Estimated by a model fitted to DFT

We ran ML-r²SCAN+rVV10 on a Ta$_{6}$S(001)/Ag(111) junction and found that its interfacial work of separation is 2.9 J/m^2.